Neural-network predictions for materials that may not exist (not calculations)

SiC0.566N0.321 glass (2.381 g/cm3)
functional: ML-r²SCAN+rVV10
remark: a learned potential made the glass
ΔEf: 0.0 eV/atom

Co-Al-Hf-B glass (19 at.% Al, 10 at.% Hf and 3 at.% B, balance Co)
functional: ML-r2SCAN
remark: a learned potential made the glass
ΔEf: -0.1 eV/atom

amorphous S19Al9Se72
functional: ML-r²SCAN+rVV10
remark: a learned potential made the glass
ΔEf: -0.1 eV/atom

Si-Se-S glass (35 at.% Se and 29 at.% S, balance Si)
functional: ML-r²SCAN+rVV10
remark: a learned potential made the glass
ΔEf: -0.5 eV/atom